Machine-learning estimates, not calculations

As migration by the interstitial mechanism in La2O3 (P-3m1) (hexagonal, charge +5) was studied in surrogate r2SCAN, where its migration energy equals 2.07 eV.
Within ML-HSE06, the Ni_i defect paired with Zn occupying one Se site at nearest-neighbour distance in zinc-blende ZnSe is found to have a complex binding energy, Zn_Se(-1) + Ni_i(0) → Zn_Se–Ni_i(-1) of 0.84 eV.
Within ML-predicted r2SCAN meta-GGA, vanadium migration by the interstitial mechanism in AlN (P63mc) (wurtzite, charge +1) is found to have a migration barrier of 2.39 eV.
Within ML-HSE06, Cd on Ga's site next to Na on Ga's site in zinc-blende GaAs (F-43m) is found to have a complex binding energy for total charge -1 of 0.16 eV.
A nearest-neighbor pair of an extra, interstitial Na atom and a Zr atom occupying a Ga site in β-Ga2O3 was studied in ML-estimated HSE06, where its binding energy (positive if they attract) (Zr_Ga(+1) + Na_i(+1) → Zr_Ga–Na_i(+2)) equals -0.34 eV.
A complex of chlorine in place of one carbon atom and a tellurium atom occupying a silicon site in 3C-SiC was studied in ML-predicted HSE06, where its equilibrium binding energy at mid-gap equals -1.13 eV.
Within ML-estimated HSE06, the As_S substitutional defect and Cl at a site normally held by S side by side in bulk 2H-MoS2 is found to have a binding energy at E_F = mid-gap of 0.5 eV.
Li replacing a Ga atom next to Nb substituting for Ga in wurtzite GaN was studied in ML-HSE06 (remark: shallow levels aren't counted), where its +1/0 ionization level above the VBM equals 0.36 eV.
Within surrogate r2SCAN, vacancy-mediated Ag_Mg (V_Mg partner) in the -3 charge state in MgO (Fm-3m) (rock-salt) is found to have a kinetic barrier to long-range diffusion of 1.9 eV.
Within ML-estimated HSE06, substitutional Si on the Sc sublattice paired with a Be_i interstitial in bixbyite Sc2O3 (remark: shallow levels aren't counted) is found to have a location of ε(+1/-1) above the valence band edge of 5.05 eV.
Y substituting for In next to interstitial O in bixbyite In2O3 (Ia-3) was studied in ML-estimated HSE06, where its energy released by the reaction Y_In(0) + O_i(-2) → Y_In–O_i(-2) equals 0.54 eV.
Within ML-estimated r2SCAN, Br_i, q = -1 in BAs (zinc-blende) is found to have a migration energy of 1.52 eV.